A fitted model's guesses for known or invented materials.

Calculations on the CrPt3–GaN(0001) interface with ML-r2SCAN yield an interfacial energy of 1.15 J m⁻².

With ML-r2SCAN, we obtain for the (001) surface of KAl2Cr10IrSe21 (space group P-1) (from the bulk band edges) an IP of 4.07 eV.

With ML-r2SCAN, we obtain for the crystalline OsTa/amorphous Al2O3 interface, interfacial oxygen 4.5 nm⁻² (remark: a learned potential made the glass) an unrelaxed Wad of 2.53 J m⁻².

With ML-r2SCAN+rVV10, we obtain for a single cobalt impurity atom in rhombohedral P (space group No. 166) an E_sol relative to the pure solute element of 0.65 eV.

Calculations on orthorhombic CaTi3VSiN3 (space group No. 71) with ML-r2SCAN yield a modulus of rigidity (G) of 92 GPa.

Calculations on Tl in Ag at 700 K with ML-r2SCAN yield a free energy of solute segregation to grain boundaries of -0.24 eV.

Calculations on amorphous La76Pb24 oxide with ML-r2SCAN+rVV10 (remark: a learned potential made the glass) yield a formation energy E_f of -3.09 eV/atom.

With ML-HSE06, we obtain for Ca9Ga2O12 (space group Cmcm) an estimated band gap Eg of 4.67 eV.

With ML-r2SCAN, we obtain for La3Co7CuAu (space group R-3m) an E_f of -0.08 eV/atom.

Calculations on a Na antisite on the Cs site (Na_Cs) in orthorhombic CsNa2BO3 (space group No. 59) (optimal growth conditions for forming the defect) with ML-r2SCAN with HSE06 band edges (remark: further charges may be stable) yield a formation energy (EF = Eg/2) of 0.54 eV.

With ML-r2SCAN, we obtain for a (101)-oriented surface of orthorhombic KPtSn (space group No. 62) a r²SCAN adsorption energy of O of 0.22 eV.

Calculations on Mg-site Al (Al_Mg) in orthorhombic LaMg2NbN4 (space group No. 31) with ML-HSE06 (remark: further charges may be stable) yield a transition level ε(+1/0) measured from the VBM of 3.25 eV.